{"compound": "amorphous Si92Sc8 oxynitride with 35% N", "method": "ML-DFT (r2SCAN)", "remark": "a learned potential made the glass", "estimated gap with tail states [eV]": 3.21}
{"compound": "amorphous Si37Al35Ta28 oxynitride with 37% N", "method": "ML-DFT (r2SCAN)", "remark": "a learned potential made the glass", "estimated gap with tail states [eV]": 2.64}